Formula	Symmetry	Theory	Remark	Result
ZnN2	C2/c	ML-r²SCAN	-	cohesive energy 3.50 eV per atom
Cs2CdZn2S4	C2/m	ML-r²SCAN+rVV10	-	predicted Eg^dir (with SOC) 2.46 eV
Rb2LiMo3F12	P-1	ML-r²SCAN+U	-	effective hole mass for density of states calculations 8.6 mₑ
amorphous La50Si50 oxynitride with 35% N	-	ML-r²SCAN+rVV10	a learned potential made the glass	average bond length d_avg 2.234 angstrom
La2InTe	P4/mmm	ML-r²SCAN+rVV10	-	average imaginary part of the interband relative permittivity (800–2500 nm) 23.6
CaHfF6	Fm-3m	ML-r²SCAN	-	r2SCAN Eg w/o SOC 8.12 eV
Mn8Cr4CuPd3	P4/mmm	ML-r²SCAN	-	second-order elastic constant C44 93.3 GPa
Hf2TiS	Cmcm	ML-r²SCAN	-	max. plasma freq. 3.08 eV